Estimates, from a fitted model

# ML-estimated band gap [eV]; ML-estimated thermal conductivity [W/(m K)]
Al3GePO9: 7.19 5.6
SiTlS$_{2}$: 2.64 1.46
Na$_{0.94}$Ca$_{0.032}$Al$_{0.968}$Mg$_{0.06}$Si$_{2}$O$_{6}$: 8.28 5.7
Tl$_{1.4}$Sb$_{0.6}$Te$_{3}$: 0.50 0.486
K$_{4}$Zn$_{4}$Cl$_{10}$O: 5.56 0.76
BiTaSe$_{4}$: 0.56 1.04
CuGa0.89In0.11Te2: 1.26 4.43
CdSiAs$_{1.7}$Sb$_{0.3}$: 1.36 2.68
HfSSe: 1.51 6.0
CuSbTe2: 0.56 3.47
P2$_{1}$/c SbOsSe$_{0.6}$S$_{0.4}$: 0.79 6.4
Ge$_{0.32}$TePb$_{0.68}$: 0.38 1.02
Y$_{0.06}$Sc$_{0.94}$N: 1.27 13.5
Tl0.95In0.05O2: 2.04 3.39
In$_{2}$Hg$_{2}$Se$_{5}$: 1.23 0.80
Cs$_{2}$Nd$_{2}$As$_{2}$S$_{7}$: 2.56 0.73
AgCs$_{2}$In$_{3}$S$_{6}$: 2.45 0.70
ScAgSi$_{3}$Se$_{8}$: 1.75 0.88
Au$_{2}$Cl$_{2}$O$_{5}$Sr$_{3}$: 2.20 1.73
K$_{0.97}$Na$_{0.03}$Ni$_{2}$O$_{2}$: 1.30 4.64
K$_{2}$IGaCl$_{6}$: 2.63 0.52
P2Se7: 1.96 1.75
P21/c Tl3AgNb2Se12: 0.97 0.59
Bi$_{2}$S$_{2.75}$O$_{0.25}$: 1.09 0.75
KSb$_{3}$PbS$_{6}$: 1.65 0.68
C2/m Ca$_{3}$BiS$_{3}$F$_{3}$: 1.86 1.37
Y2Ge2Se7: 1.64 1.27
Ia-3 Ho$_{2}$O$_{2.85}$S$_{0.15}$: 4.99 6.0
Sr$_{6}$Hf$_{5}$S$_{16}$: 2.07 1.32
SrTiSnO$_{5}$: 3.41 2.58
Fdd2 Bi$_{0.04}$Au$_{1.96}$O$_{3}$: 1.68 8.5
ZnAg$_{2}$(GaS$_{3}$)$_{2}$: 2.69 0.99